1. Ag3SbP2S6 (space group P21/m), (20-1) surface, from the bulk band edges: ML-hybrid DFT (HSE06) ionization energy 6.05 eV